# ML estimates for known or invented materials (not calculations)

## Co₃Pd₇ (C2/m, #12)
ML-r2SCAN, from the Fermi surface results
direction-averaged plasma frequency: 5.13 eV

## Eu3AlNi6Sb7Ir (F-43m)
ML-r2SCAN results
unscreened plasma frequency: 2.59 eV

## Ti₄Ru₅Sn (P4/mmm, #123)
ML-r2SCAN results
unscreened plasma frequency: 2.97 eV

## Co₄Cu (I4/m, #87)
ML-r2SCAN results
unscreened plasma frequency: 7.03 eV

## La₅ZnSn₃ (P6₃/mcm, #193)
ML-r2SCAN results
unscreened plasma frequency: 1.91 eV

## BaZr₂Se₄ (P3̄1m, #162)
ML-r2SCAN+rVV10 results
unscreened plasma frequency: 2.92 eV

## CaRh₂In (P4/mmm, #123)
ML-r2SCAN results
unscreened plasma frequency: 4.87 eV

## ZrFe₃Zn₉ (C2/m, #12)
ML-r2SCAN results
unscreened plasma frequency: 3.10 eV